Rough figures, taken from calculations and perturbed at random

Calculations on a complex of the N-on-Se substitution and Nb occupying one W site at nearest-neighbour separation in 2H-WSe2 (P63/mmc) with approximate HSE06 yield a binding energy (positive if they attract) (N_Se(0) + Nb_W(-1) → N_Se–Nb_W(-1)) of -0.48 eV.

With approximate HSE06, we obtain for the V_Mo-V_S pair in 2H-MoS2 (P63/mmc) a binding energy (positive if they attract) (v_Mo(-1) + v_S(-1) → v_Mo–v_S(-2)) of 1.51 eV.

Calculations on a nearest-neighbor pair of a Ga_i interstitial and Mn in place of one Ga atom in wurtzite GaN with approximate HSE06 (remark: Mn_Ga–Ga_i(+1) has rearranged away from the named sites) yield a pair binding energy for a Fermi level at the conduction band's bottom of 1.94 eV.

Calculations on one O atom in place of a host C atom adjacent to one H atom in an interstitial position in 4H-SiC (P63mc) with approximate HSE06 yield a pair binding energy for a Fermi level at the conduction band's bottom of 0.36 eV.

Calculations on B on the Y site paired with a Y vacancy in charge state -3 in YOF (rhombohedral) with approximate r2SCAN (remark: The lowest form's or the saddle's largest moves, in the smaller cell and then in HSE06, add up to over 0.8 Å, so HSE06's value is less sure) yield a migration barrier (within the (0 0 1) plane) of 2.91 eV.

With approximate HSE06, we obtain for the In_Si-V_Si pair in diamond cubic Si a reaction energy gain for In_Si(-1) + v_Si(+1) → In_Si–v_Si(0) of 2.33 eV.

Calculations on diffusing Sn interstitials carrying total charge +2 in InGaAs2 (P-4m2) (ordered zinc-blende) with approximate r2SCAN (remark: In r2SCAN a form with the displaced host atom further from the guest, or the host further rearranged, lies up to 0.1 eV below the lowest compact form) yield a migration barrier (within the (0 0 1) plane) of 0.32 eV.

Calculations on Ti occupying one Ga site in the first coordination shell of the Cl-on-O substitution in beta-Ga2O3 with approximate HSE06 yield a transition level for +2/+1 relative to the VBM of 3.26 eV.